These calculated values have been blurred a little, so none is exact

We ran approximate HSE06 on one N atom in place of a host C atom paired with the B_Si substitutional defect at nearest-neighbour distance in 4H-SiC and found that its complex binding energy with E_F at the valence band's top is 0.79 eV.

We ran approximate HSE06 on the 1NN complex of Mg on the Hf sublattice with the Ti_Hf substitutional defect in polar orthorhombic HfO2 (remark: the host may rearrange around Mg_Hf–Ti_Hf(+1); a lower state of Mg_Hf–Ti_Hf(+1) may be missing; the host may rearrange around Mg_Hf(+1)) and found that its pair binding energy (Mg_Hf(+1) + Ti_Hf(0) → Mg_Hf–Ti_Hf(+1)) is 1.36 eV.